Surrogate-model predictions

According to ML-predicted HSE06, the (As_C + In_C) complex in 3C-carborundum (F4̄3m, no. 216) has a binding energy (positive if they attract) (As_C(+1) + In_C(+1) → As_C–In_C(+2)) of -0.17 eV.